Approximate values: calculated results with some random noise added.

[approximate hybrid DFT (HSE06)] The binding energy (isolated defects minus complex) for neutral pair from neutral constituents for Cl on the C site next to Be on the Si site (ClC–BeSi) in 4H-SiC (P63mc) is about 7.2 eV.
Approximate hybrid DFT (HSE06) predicts the binding energy (isolated defects minus complex) for neutral pair from neutral constituents for Zr on the Al site next to Y on the Al site (ZrAl–YAl) in alpha-Al2O3 to be about 0.60 eV.
Modelling a substitutional Sn dopant next to a substitutional Bi dopant (SnSi–BiSi) in diamond cubic Si with approximate hybrid DFT (HSE06), one finds that the binding energy (isolated defects minus complex) for neutral pair from neutral constituents is 0.08 eV.
Next is P on the Si site next to N on the C site (PSi–NC) in 4H-SiC, where approximate hybrid DFT (HSE06) puts the binding energy (isolated defects minus complex) for neutral pair from neutral constituents at about 1.64 eV.
Based on approximate hybrid DFT (HSE06), the binding energy (isolated defects minus complex) for neutral pair from neutral constituents for Na at an interstitial site next to a substitutional Zn dopant (Na_i–Zn_Si) in Si-I is estimated at 1.36 eV.
For Al on Si's site next to a vacancy of Si in 3C-SiC (F-43m) (remark: Al_Si–v_Si(0) can rearrange into a lower defect; Al_Si–v_Si can rearrange into a lower defect; Al_Si(0) may not be converged; v_Si can rearrange into a lower defect), the binding energy (isolated defects minus complex) for neutral pair from neutral constituents expected from approximate hybrid DFT (HSE06) is -0.37 eV.
In this work, the binding energy (isolated defects minus complex) for neutral pair from neutral constituents for vanadium (V, which isn't a vacancy) on Si's site next to interstitial C in 4H-SiC (P63mc) at the approximate hybrid DFT (HSE06) level is 2.6 eV.
The approximate hybrid DFT (HSE06) value of the binding energy (isolated defects minus complex) for neutral pair from neutral constituents for S on O's site next to a vacancy of O in β-Ga2O3 (C2/m) is about -0.30 eV.
With approximate hybrid DFT (HSE06), the binding energy (isolated defects minus complex) for neutral pair from neutral constituents for Fe on the Ga site next to Al on the Ga site (FeGa–AlGa) in alpha-GaN is 0.24 eV.
The approximate hybrid DFT (HSE06) value of the binding energy (isolated defects minus complex) for neutral pair from neutral constituents for Te on the As site next to O on the As site (TeAs–OAs) in zincblende AlAs (F-43m) (remark: the host may rearrange around O_As–Te_As(0)) is 1.59 eV.
Applied to Ni at an interstitial site next to a substitutional Sn dopant (Ni_i–Sn_Si) in diamond cubic Si (Fd-3m) (remark: Sn_Si–Ni_i(0) is lower with its parts further apart), approximate hybrid DFT (HSE06) gives the binding energy (isolated defects minus complex) for neutral pair from neutral constituents as about 0.06 eV.
For a system consisting of Sc on the Ti site next to Sc on the Ti site (ScTi–ScTi) in antiferrodistortive SrTiO3 (remark: sensitive to the host's soft mode; the perfect host can distort, which the reference lacks), the approximate hybrid DFT (HSE06) binding energy (isolated defects minus complex) for neutral pair from neutral constituents is 0.5 eV.
Note that the approximate hybrid DFT (HSE06) binding energy (isolated defects minus complex) for neutral pair from neutral constituents for Na at an interstitial site next to a substitutional Pt dopant (Na_i–Pt_Si) in Si-I is about 1.2 eV.
For reference, the approximate hybrid DFT (HSE06) binding energy (isolated defects minus complex) for neutral pair from neutral constituents for a Ti vacancy next to Nb on the Ti site (VTi–NbTi) in rutile TiO2 (remark: sensitive to the host's soft mode; the host may rearrange around Nb_Ti–v_Ti(0); the host may rearrange around v_Ti(0)) is 1.65 eV.
Going by approximate hybrid DFT (HSE06), the binding energy (isolated defects minus complex) for neutral pair from neutral constituents for Sr on the Hf site next to La on the Hf site (SrHf–LaHf) in polar orthorhombic HfO2 (Pca21) (remark: the host may rearrange around La_Hf–Sr_Hf(0)) should be 0.31 eV.
The approximate hybrid DFT (HSE06) result for the binding energy (isolated defects minus complex) for neutral pair from neutral constituents of Sr on the Hf site next to Al on the Zr site (SrHf–AlZr) in HfZrO4 (Pc, long-range-ordered alloy) (remark: the host may rearrange around Al_Zr–Sr_Hf(0)) is about 2.2 eV.
With approximate hybrid DFT (HSE06), the binding energy (isolated defects minus complex) for neutral pair from neutral constituents for Pt on Si's site next to Te on Si's site in diamond cubic Si (Fd-3m) is 2.1 eV.
Based on approximate hybrid DFT (HSE06), the binding energy (isolated defects minus complex) for neutral pair from neutral constituents for Al on Hf's site next to Y on Hf's site in HfO2 (Pca21) is estimated at 1.2 eV.
